Machine-learning estimates, not calculations

monoclinic hafnia, Fᵢ-Cuᵢ associate by ML-estimated HSE -> binding energy of the complex (> 0 is attractive) for Cuᵢ[+2] + Fᵢ[-1] → (Cuᵢ-Fᵢ)[+1] 0.86 eV
AlN (P63mc), S migration by the interstitial mechanism, wurtzite, charge +2 by ML-predicted r²SCAN -> migration barrier 1.72 eV
α-aluminum oxide (R3̄c, no. 167), Oᵢ-Cᵢ associate by ML-HSE -> binding energy of the complex (> 0 is attractive) for Cᵢ[0] + Oᵢ[0] → (Cᵢ-Oᵢ)[0] 2.29 eV
monoclinic zirconium dioxide, Re_Zr-La_Zr associate by ML-estimated HSE -> binding energy of the complex (> 0 is attractive) for La_Zr[-1] + Re_Zr[0] → (La_Zr-Re_Zr)[-1] 0.21 eV